Source of all values: a machine-learned model estimating the named method's output, not calculations or measurements. Some random noise has been added.

The ML-r2SCAN+rVV10 number for the work of adhesion (energy per area to part the interface into relaxed surfaces, leaving the impurity where the energy is lower) of RuAl(110) on Y-ended aluminium diboride-type YB2(11-21) with H at a dose of 1.3e15 cm^-2 where the two meet (remark: this method has passed no lab check, and failed one on pairs that react) is 2.27 J/m².
Question: For the Ru_i defect added to the Bi2V complex in Si (Fd-3m), what is the trapping energy (energy released when the neutral cluster binds one more neutral interstitial) in ML-HSE06? Answer: 2.4 eV.
The ML-HSE06 data give the total binding energy (neutral cluster relative to all its separate neutral parts, positive if bound) for a vacancy whose nearest neighbours include one Se and one Mg in Si as 5.0 eV.
For the dopant segregation energy (best interface site relative to the semiconductor interior, negative if the interface is preferred) of substitutional Zn on the Si site at the interface of SiGe(001) with an overlayer of MoB (remark: an idealized interface), ML-r2SCAN yields -1.24 eV.
